Estimated by a model fitted to DFT

Within ML-predicted r2SCAN+rVV10, P63mc MoN(10-10) on Cmcm CaAg(001) is found to have a W_sep of 2.28 J/m2.

Within ML-predicted r2SCAN+rVV10, cubic Cu(100) grown on orthorhombic NiSi(011) is found to have a W_sep of 3.02 J/m2.

Within ML-predicted r2SCAN+rVV10, cubic YIr₂(110) grown on tetragonal ZrO₂(100) (remark: this method failed a lab check: work of separation) is found to have a W_sep of 2.08 J/m2.

Within ML-predicted r2SCAN+rVV10, orthorhombic Pt₂Ge₃(100) grown on orthorhombic Al₂TiO₅(010) (remark: this method failed a lab check: work of separation) is found to have a W_sep of 0.89 J/m2.

Within ML-predicted r2SCAN+rVV10, orthorhombic Cr₃C(001) grown on cubic LuS(100) is found to have a W_sep of 2.47 J/m2.

Pnma Ni2Ge(001) on P-1 In4Sn3O12(001) was studied in ML-predicted r2SCAN+rVV10 (remark: this method failed a lab check: work of separation), where its W_sep equals 1.81 J/m2.

Within ML-predicted r2SCAN+rVV10, orthorhombic BaPd(010) grown on cubic PrHg(110) is found to have a W_sep of 1.03 J/m2.

tetragonal GdVO₄(110) grown on tetragonal RbAlF₄(100) was studied in ML-predicted r2SCAN+rVV10, where its W_sep equals 0.98 J/m2.